Rough figures, taken from calculations and perturbed at random

With approximate HSE06 hybrid DFT, we obtain for a W–C defect pair (W_Hf–C_O) in monoclinic HfO2 in P2_1/c, No. 14 (remark: C_O–W_Hf can rearrange into a lower defect) an ε(2+/0) − Ev of 2.01 eV.